# ML estimates

Within ML-HSE06 hybrid DFT, K3Hg3Sb2As3Cl2O14 (I-4) is found to have a predicted E<sub>gap</sub> of 3.50 eV. Within ML-r2SCAN+rVV10, the (001) Cs<sub>3</sub>La<sub>6</sub>Yb<sub>3</sub>Pd<sub>3</sub>SeS<sub>8</sub> surface (No. 12) is found to have a surface energy of 0.29 J/m^2. Within ML-r2SCAN and HSE06, LiGa<sub>2</sub>RuO<sub>6</sub> (No. 14) is found to have a high-frequency dielectric constant of 5.33. Within ML-r2SCAN+rVV10 with HSE06 band edges, the BaO(100) (Fm-3m)/Cs<sub>2</sub>O(0001) (R-3m) heterojunction is found to have a valence-band offset (BaO minus Cs<sub>2</sub>O) of -1.67 eV. NiInSn (No. 216) was studied in ML-r2SCAN meta-GGA, where its bulk modulus B<sub>0</sub> equals 95 GPa. Within ML-r2SCAN+rVV10, HgF2 (Fm-3m) is found to have a predicted E<sub>gap</sub> of 1.29 eV. Within ML-r2SCAN meta-GGA, O in Ir at 600 K is found to have a GB segregation free energy of -1.40 eV. Within an ML model of a learned potential, amorphous As54Al46 oxide is found to have a density of 3.28 g/cm^3.